Every entry in this file is a machine-learned estimate of what the listed functional would return, not a calculated or measured result. Some random noise has been added.

Q: What is the ML-estimated HSE06 vacancy-dopant cluster binding energy (amount by which the neutral cluster lies below all its isolated neutral parts) for a single Mg3BV defect in germanium? A: 2.7 eV.
For the vacancy-dopant cluster SnTe2V in Ge (Fd-3m), the total binding energy (neutral cluster relative to all its separate neutral parts, positive if bound) expected from ML-estimated HSE06 is 5.2 eV.
The predicted pair binding energy for a complex of Fe at a site normally held by Ge and the Ga-on-Ge substitution at nearest-neighbour separation in Ge (remark: all defects neutral), using ML-estimated HSE06, is 0.1 eV.
With exchange and correlation described by ML-estimated HSE06, the overall cluster binding energy (all species neutral, positive when more stable than the fully separated parts) for a dopant-vacancy complex of composition AsBV in germanium is about 1.80 eV.
